Machine-learning estimates for real and hypothetical materials.

## Ba3MgNb2O9(11-20)/PbO(100)
ML-r2SCAN+rVV10 results
remark: this method failed a lab check
W_sep: 0.42 J/m²

## monoclinic Ta2Te3 (space group #12)
ML-DFT (r2SCAN) results
electron-phonon resistivity at 300 K: 211 uOhm cm

## amorphous 77.8SnO2·11.1Ga2O3·11.1GeO2
ML-r2SCAN+rVV10 results
remark: a learned potential made the glass
modulus of elasticity in tension: 124 GPa

## amorphous As63Sc29Mg8 oxide
ML-DFT (r2SCAN) results
remark: a learned potential made the glass
per-atom formation energy: -2.43 eV atom⁻¹

## cubic Mn (space group #213), Sc as a dilute alloying solute
ML-DFT (r2SCAN) results
solution energy relative to the elemental solute: 0.10 eV

## Sr2NbP3 (space group C2/c), Sr and Nb on each other's sites, charge: 0
ML-DFT (r2SCAN) results
energy cost of swapping two nearby atoms: 2.73 eV

## PbF2(111) (fluorite structure)–Ir(001) interface
ML-r2SCAN+rVV10 with HSE06 band edges results
Schottky barrier Φn: 3.01 eV

## rhombohedral YFe3(BO3)4 (space group #155), B_i diffusion, ion charge: 1, path: the easiest
ML-r2SCAN on a learned potential's paths results
diffusion energy barrier: 0.96 eV

## monoclinic LiBeN (space group #14), C substituting for N
ML-hybrid DFT (HSE06) results
remark: further charges may be stable
(−/0) thermodynamic transition level above the valence band edge: 1.90 eV

## tetragonal AcDy2BiThO4Te (space group #99)
ML-hybrid DFT (HSE06) results
remark: 4f levels left out
predicted energy gap: 0.76 eV

## TaAu2 (space group I4/mmm), (211) surface
ML-DFT (PBEsol) results
WF: 4.70 eV

## triclinic AgCuBa6 (space group #2), paired Ag-on-Cu and Cu-on-Ag antisites, charge: 0
ML-DFT (r2SCAN) results
energy cost of swapping two nearby atoms: -0.07 eV

## a-Si0.46Ta0.43Sc0.11O1.266N0.596
ML-DFT (r2SCAN) results
remark: a learned potential made the glass
per-atom formation energy: -2.31 eV atom⁻¹

## Nb(110) on Ta2O5(100) (B-type pentoxide structure)
ML-r2SCAN+rVV10 with HSE06 band edges results
Schottky barrier Φn: 0.85 eV

## tetragonal KZn2Co2BiPt5 (space group #111)
ML-r2SCAN+rVV10 results
predicted energy gap: 0.00 eV

## orthorhombic Rb2ZnH4 (space group #62), (010) face
ML-r2SCAN+rVV10 results
surface energy per unit area: 0.34 J/m²